ML-r2SCAN+U predicts that AcCuTcO6 (No. 149) has an effective mass of electrons in the (001) plane of 2.54 mₑ. ML-r²SCAN predicts that RbTmO2 (No. 166) has an effective mass of electrons in the (001) plane of 0.55 mₑ. ML-r²SCAN gives Ba3HfO5 (No. 130) an effective mass of electrons in the (001) plane of 0.67 mₑ. ML-r2SCAN+rVV10 predicts that H(S2)5 (P4/mcc) has an effective mass of electrons in the (001) plane of 1.63 mₑ. ML-r²SCAN gives Sr3SnI4F4 (No. 99) an effective mass of electrons in the (001) plane of 0.36 mₑ. ML-r²SCAN gives Tl4MoO5 (No. 87) an effective mass of electrons in the (001) plane of 1.09 mₑ. ML-r2SCAN+rVV10 predicts that CsGeAs (No. 160) has an effective mass of electrons in the (001) plane of 0.219 mₑ. ML-r²SCAN predicts that CsBiH6 (No. 148) has an effective mass of electrons in the (001) plane of 0.54 mₑ. ML-r²SCAN gives InAlTeO6 (No. 163) an effective mass of electrons in the (001) plane of 0.31 mₑ. ML-r2SCAN+rVV10 gives Ag2GaPS4 (I-4) an effective mass of electrons in the (001) plane of 0.69 mₑ. ML-r2SCAN+rVV10 gives Rb2LiAuCl6 (No. 139) an effective mass of electrons in the (001) plane of 1.20 mₑ. ML-r²SCAN gives KLiInSnF7 (P63/mmc) an effective mass of electrons in the (001) plane of 0.82 mₑ. ML-r²SCAN gives BiInO3 (No. 161) an effective mass of electrons in the (001) plane of 1.15 mₑ. ML-r2SCAN+U predicts that BaZnVF6 (No. 163) has an effective mass of electrons in the (001) plane of 0.55 mₑ. ML-r²SCAN predicts that In3CrN5 (I4/mcm) has an effective mass of electrons in the (001) plane of 0.98 mₑ. ML-r²SCAN predicts that KIrS2 (No. 166) has an effective mass of electrons in the (001) plane of 0.40 mₑ. ML-r2SCAN+rVV10 predicts that Ag3VSe3S (No. 160) has an effective mass of electrons in the (001) plane of 6.1 mₑ. ML-r²SCAN predicts that B3O4At (No. 123) has an effective mass of electrons in the (001) plane of 0.79 mₑ. ML-r²SCAN predicts that Sc3Mn3PoO12 (No. 160) has an effective mass of electrons in the (001) plane of 1.66 mₑ. ML-r2SCAN+rVV10 gives Ca2BrClF2 (No. 99) an effective mass of electrons in the (001) plane of 0.60 mₑ. ML-r2SCAN+rVV10 predicts that CsRbSr2Bi2 (No. 99) has an effective mass of electrons in the (001) plane of 0.179 mₑ. ML-r2SCAN+rVV10 predicts that BaNbSbS6 (P312) has an effective mass of electrons in the (001) plane of 0.50 mₑ. ML-r²SCAN gives SnRu3(PO4)6 (R3) an effective mass of electrons in the (001) plane of 12.2 mₑ. ML-r²SCAN predicts that KLiZnO2 (I-4m2) has an effective mass of electrons in the (001) plane of 0.40 mₑ.